orthorhombic TiRhGe (100) surface in Pnma / ML-r2SCAN / vacuum work function: 3.37 eV
interface of InP₀.₈₇₅As₀.₁₂₅ with In₀.₆₂₅Ga₀.₃₇₅As₀.₅P₀.₅, coherently strained to (110)-oriented InP / ML-HSE06+SOC (remark: this method failed a lab check) / conduction band step from InAs₀.₁₂₅P₀.₈₇₅ to In₀.₆₂₅Ga₀.₃₇₅As₀.₅P₀.₅: -0.14 eV